Task: estimate the ML-r²SCAN result for Ag1 In1 Mg1 Te3 (C222<sub>1</sub>) (temperature: 300).
Answer: isotropic average of the lattice thermal conductivity tensor at 300 K without isotopic disorder (phonon Boltzmann equation, r2SCAN meta-GGA) 1.84 W m⁻¹ K⁻¹

Task: estimate the ML-r²SCAN result for Li1 Mg1 N8 Sc5 V2 (P2/m) (temperature: 300).
Answer: isotropic average of the lattice thermal conductivity tensor at 300 K without isotopic disorder (phonon Boltzmann equation, r2SCAN meta-GGA) 12.8 W m⁻¹ K⁻¹

Q: What does ML-r²SCAN give for Be2 Se1 Te1 (P4/nmm) (300 K)?
A: The lattice contribution to thermal conductivity in the isotopically pure limit is 32.0 W m⁻¹ K⁻¹.

Q: What does ML-r2SCAN+rVV10 give for La1 Rh3 S6 (P-31c) (temperature: 300)?
A: The isotropic average of the lattice thermal conductivity tensor at 300 K without isotopic disorder (phonon Boltzmann equation, r2SCAN meta-GGA) is 6.7 W m⁻¹ K⁻¹.